# A fitted model's guesses for materials that may not exist (not first-principles results)

a (100)-oriented CuRbSe2 surface (Pnnm, #58) was studied in ML-r2SCAN meta-GGA, where its ionisation energy equals 4.5 eV.
a (010)-oriented VAg3Se2S2 surface (Pmn2_1, #31) was studied in ML-r²SCAN+rVV10, where its ionisation energy equals 5.7 eV.
Within ML-r2SCAN meta-GGA, a (023)-oriented GaCo2BiO5 surface (P-1, #2) is found to have an ionisation energy of 4.5 eV.
Within ML-r²SCAN+rVV10, a (10-12)-oriented Sr3BO3P surface (P6_3/mmc, #194) is found to have an ionisation energy of 2.2 eV.
a (101)-oriented Mg2TeI2 surface (Cmcm, #63) was studied in ML-r²SCAN+rVV10, where its ionisation energy equals 5.8 eV.
a (100)-oriented InTm3S6 surface (Pnnm, #58) was studied in ML-r²SCAN+rVV10 (remark: 4f levels left out), where its ionisation energy equals 6.1 eV.
The (311) surface of Mg2CdF6 (Cmce) was studied in ML-r²SCAN+U+rVV10, where its ionisation energy equals 8.8 eV.
a (001)-oriented PaO4La surface (P-1, #2) was studied in ML-r²SCAN+rVV10, where its ionisation energy equals 6.0 eV.
a (11-1)-oriented Cs3SiTe3 surface (C2/c, #15) was studied in ML-r2SCAN meta-GGA, where its ionisation energy equals 3.5 eV.
Within ML-r2SCAN meta-GGA, the (01-1) surface of KZrO3 (P-1) is found to have an ionisation energy of 4.1 eV.
a (010)-oriented C14H7NaO8 surface (P-1, #2) was studied in ML-r2SCAN meta-GGA, where its ionisation energy equals 5.8 eV.
Within ML-r2SCAN meta-GGA, a (101)-oriented Ti2MnBa2Se7 surface (P-42_1m, #113) is found to have an ionisation energy of 5.0 eV.